Learned estimates of DFT results (not simulated directly).

Compound; Symmetry; Case; Theory; Remark; Result
bcc K (100)/fergusonite GdNbO4 (22-1), lattice match 3; -; -; ML-r2SCAN+rVV10 with HSE06 band edges; "this method failed a lab check; 4f levels left out"; n-type barrier height 0.40 eV
junction between AlAsP (P content 37.5%) and In0.3125Al0.6875As0.25Sb0.75 (substrate: In0.4375Al0.5625As(001)); -; -; ML-HSE06 + SOC; this method failed a lab check; VBO (AlAs0.625P0.375 relative to In0.3125Al0.6875As0.25Sb0.75) -1.04 eV
tetragonal Ba2Zn5In3; P-4m2, tetragonal; -; ML-r2SCAN meta-GGA; -; enthalpy of formation -0.33 eV/atom
hexagonal Sc2Pd7In12; P-6, hexagonal; -; ML-r2SCAN meta-GGA; -; plasma frequency ωp 3.50 eV
junction between Al0.875Ga0.125As0.8125P0.1875 and GaAs (substrate: GaP(001)); -; -; ML-HSE06 + SOC; this method failed a lab check; CBO (GaAs relative to Al0.875Ga0.125As0.8125P0.1875) 0.39 eV
cubic ZrTa3N4; Pm-3m, cubic; -; ML-DFT (PBEsol); -; estimated electronic band gap 0.00 eV
rhombohedral Cu3TaTeO3; R3m, rhombohedral; migration of the Cu vacancy, ion charge: 1, path: the easiest; ML-HSE06 on a learned potential's paths; -; diffusion energy barrier 0.46 eV
junction between K0.5Na0.5Nb0.5Sb0.5O3 and BaTiO3 (substrate: Ba0.5Ca0.5SnO3(001)); -; -; an ML model of a dielectric-dependent hybrid + SOC; this method failed a lab check; VBO (K0.5Na0.5Nb0.5Sb0.5O3 relative to BaTiO3) -0.53 eV
Ta3Ru2; Cmmm; -; ML-r2SCAN meta-GGA; -; bulk modulus K 253 GPa
junction between Cd0.875Mg0.125S0.9375Te0.0625 and AlGaAs (Al content 93.75%) (substrate: Hg0.4375Cd0.5625S(001)); -; -; ML-HSE06 + SOC; this method failed a lab check; CBO (Al0.9375Ga0.0625As relative to Cd0.875Mg0.125S0.9375Te0.0625) 0.66 eV
tetragonal ZrTaCN; P4/mmm, tetragonal; neutral N-site vacancy (V(N)), N-rich; ML-r2SCAN meta-GGA; -; formation energy E_f 2.11 eV
Sr2GaTaO6; I4/m; Sr vacancy, in the growth that favours it most; ML-r2SCAN with HSE06 band edges; further charges may be stable; formation energy with the Fermi level at midgap -0.09 eV
barium in ruthenium at 750 K; -; -; ML-r2SCAN meta-GGA; -; grain boundary segregation free energy -1.90 eV
monoclinic Zn2NbGaO6; P21/c, monoclinic; -; ML-r2SCAN+U; -; hole mass 3.06 m₀
TcGaGe; I4/mmm; -; ML-r2SCAN meta-GGA; -; estimated electronic band gap 0.00 eV
triclinic Li8Ga2As2S3; P-1, triclinic; -; ML-r2SCAN and r2SCAN+rVV10; -; ε∞ 6.03